These calculated values have been blurred a little, so none is exact

| formula | symmetry | case | functional | remark | result |
|---|---|---|---|---|---|
| ZnSe | F-43m | cadmium hopping via vacancies, zinc-blende, on Zn's site, paired with a vacancy of Zn, charge -2 | approximate r2SCAN | - | diffusion barrier (in all three dimensions) 1.78 eV |
| litharge-type SnO | - | +2 state of interstitially diffusing Mo, unpaired electrons: 2 | approximate HSE06 | The search reached its limit of time before it had tried every likely hop, so a lower path is likelier than usual | migration energy (within the (0 0 1) plane) 1.55 eV |
| ZnO | - | Ti_Zn–V_Zn pair carrying total charge 0, wurtzite | approximate r2SCAN | - | migration barrier (within the (0 0 1) plane) 1.21 eV |
| Au | Fm-3m | Co migration by the vacancy mechanism, fcc, on Au's site, paired with a vacancy of Au | approximate r2SCAN | - | hopping barrier for long-range diffusion (in all three dimensions) 0.29 eV |
| GaN | - | Si_Ga-V_Ga pair with charge -2, wurtzite | approximate r2SCAN | - | energy barrier for diffusion (excluding formation) (within the (0 0 1) plane) 3.66 eV |
| ZnTe | F-43m | +2 state of the Ca interstitial, zinc-blende | approximate r2SCAN | - | migration barrier (in all three dimensions) 1.14 eV |
| InGaZnO4 | P2/m | +3 state of mobile interstitial As, ordered crystalline | approximate r2SCAN | - | rate-limiting migration barrier (along [0 1 0]) 1.59 eV |
| BeO | P63mc | C_O + V_O complex in charge state -2, wurtzite | approximate HSE06 | At the highest saddle the closed shell isn't the lowest electronic state | rate-limiting migration barrier (within the (0 0 1) plane) 5.48 eV |